Machine-learning estimates for known or invented materials (not calculations):

Calculations on KAuSiS3 (C2/m, No. 12) with ML-r2SCAN+rVV10 shifted to the HSE06 gap yield a refractive index n (λ → ∞) of 2.20.